These calculated values have been blurred a little, so none is exact.

The approximate DFT (r2SCAN) data give the upper bound on the migration barrier (in all three dimensions) for B diffusing interstitially in rhombohedral FOY (No. 166, rhombohedral, 3+ charge state) (remark: In r2SCAN a form with the displaced host atom further from the guest, or the host further rearranged, lies up to 0.2 eV below the lowest compact form; In r2SCAN the search met a form with two or more host atoms on other elements' sites, 1.2 eV under the path's top) as about 3.4 eV.
Note that the approximate DFT (r2SCAN) upper bound on the migration barrier (in all three dimensions) for Ta diffusing interstitially in rhombohedral FOY (No. 166, rhombohedral, 5+ charge state) (remark: In r2SCAN a form with the displaced host atom further from the guest, or the host further rearranged, lies up to 0.3 eV below the lowest compact form; In r2SCAN the search met a form with two or more host atoms on other elements' sites, 3.6 eV under the path's top; The r2SCAN search in 96 sites also met a path whose top is at only about 2.0 eV) is about 4.4 eV.
The approximate DFT (r2SCAN) upper bound on the migration barrier (in all three dimensions) for migration of the Hf_{La}–V_{La} pair in trigonal La2O3 (No. 164, hexagonal, 2- charge state) is 2.74 eV.
The value we adopt for the approximate DFT (r2SCAN) upper bound on the migration barrier (in all three dimensions) of Mo diffusing interstitially in trigonal GeO2 (No. 152, α-quartz, 2+ charge state, unpaired electrons: 2) is about 1.41 eV.
The table lists the approximate DFT (r2SCAN) upper bound on the migration barrier (in all three dimensions) for migration of the Li_{Zn}–V_{Zn} pair in hexagonal OZn (No. 186, wurtzite, 3- charge state) (remark: The guest and the vacancy have formal charges of one sign, so they may repel, and be kept together only by the definition) as about 1.88 eV.
